Learned estimates of DFT results for real and hypothetical materials (not simulated directly):

When the Pt(001)–NaTaO₃(120) interface is calculated with ML-r²SCAN+rVV10 with HSE06 band edges, the electron barrier height is 1.01 eV.
We ran ML-DFT (r2SCAN) on amorphous AlScGaTiOx (Al:Sc:Ga:Ti = 49:35:12:4) (remark: a learned potential made the glass) and found that its formation energy E_f is -3.21 eV atom⁻¹.
When the (01-12) surface of ZrHfSc₃CN₄ [R3m] is calculated with ML-DFT (r2SCAN), the E_surf is 1.55 J/m².
We ran ML-r²SCAN+rVV10 on In2SnGeBr8 [P2] and found that its average electron effective mass is 0.74 m₀.
We ran ML-DFT (r2SCAN) on Ir₃Ta₅O [P6₃/mcm] and found that its plasma energy is 3.08 eV.
We ran ML-DD-RSH-CAM with spin-orbit coupling on TiHf₂P₄O₁₆ [I4₁/a] and found that its estimated E_gap is 6.50 eV.
When Hᵢ in SrSi₇P₁₀ [P1] (defect formation energy minimized over growth conditions) is calculated with ML-r²SCAN with HSE06 band edges (remark: further charges may be stable), the formation energy (EF = Eg/2) is 0.50 eV.
When crystalline Hf3WN4 on amorphous Al2O3 is calculated with ML-DFT (r2SCAN) (remark: a learned potential made the glass), the unrelaxed work of adhesion is 1.05 J/m².
We ran ML-DFT (r2SCAN) on a film of Tb on CdSe(0001) and found that its interfacial energy per unit area (γ_int) is -2.99 J/m².
When a neutral Sb vacancy in ScSbTe3 [R3m] (Sb-rich) is calculated with ML-r²SCAN+rVV10, the defect formation energy is 0.74 eV.
When Al₂Mn₆Tm₃ [Im-3m] is calculated with ML-DFT (r2SCAN), the room-temperature resistivity is 124 uOhm cm.
When the (001) surface of Cu₂AgSbTe₄ [I4/mmm] is calculated with ML-DFT (r2SCAN), the WF is 4.80 eV.
We ran ML-r²SCAN+U on NiSn2F6 [Pa-3] (remark: without LO-TO splitting) and found that its top zone-centre optical mode is 500 cm^-1.
We ran ML-DFT (r2SCAN) on Pb3Ga on amorphous Al2O3 (remark: a learned potential made the glass) and found that its unrelaxed work of adhesion is 0.28 J/m².
We ran ML-DFT (r2SCAN) on Ba5(AsO4)3H [P63/m] and found that its mh* is 11.0 m₀.
We ran ML-DFT (r2SCAN) on GaAg₂RbCs₂S₄ [P2₁/c] and found that its shear modulus is 7.1 GPa.